ML estimates for real and hypothetical materials

formula, symmetry, theory, shear modulus [GPa]
orthorhombic Ta2VRh5, Pbam, ML-r²SCAN, 106
triclinic Cs2Zr(NO)(C2O4)Cl3, P-1, ML-r²SCAN, 6.4
cubic Hf4Sb3, I-43d, ML-r²SCAN, 47.7
tetragonal MgVNi6, P4/mmm, ML-r²SCAN, 97
rhombohedral CsScO2, R-3m, ML-r²SCAN, 55
rhombohedral ScSiTe3, R-3, ML-r2SCAN+rVV10, 17.1
orthorhombic Y3Pt4Al4, Immm, ML-r²SCAN, 34.7
orthorhombic HfPd8Mg3, Immm, ML-r²SCAN, 51